Values estimated by a neural network for materials that may not exist (not first-principles results).

| Compound | Method | Remark | n-SBH [eV] |
|---|---|---|---|
| ZrN/Si (001) stack, with interfacial Se | ML-r²SCAN with HSE06 band edges | this method failed a lab check | 0.4 |
| AuCu$_3$/BAs (001) stack | ML-r²SCAN with HSE06 band edges | this method failed a lab check | 1.3 |
| Au$_5$Sn/AlGaAs$_2$ (001) stack | ML-r²SCAN with HSE06 band edges | this method failed a lab check | 1.1 |
| RhO$_2$/α-Ga$_2$O$_3$ (0001) stack | ML-r²SCAN with HSE06 band edges | this method failed a lab check | 2.9 |
| Cu2As on c-BN(110) | ML-r²SCAN with HSE06 band edges | this method failed a lab check | 2.7 |
| CuAl on GaN(10-10) | ML-r²SCAN with HSE06 band edges | this method failed a lab check | 0.9 |
| Rh$_3$Se$_8$/c-BN (110) stack | ML-r²SCAN with HSE06 band edges | this method failed a lab check | 3.1 |
| PdCu$_3$/Ge (111) stack | ML-r²SCAN with HSE06 band edges | this method failed a lab check | 0.6 |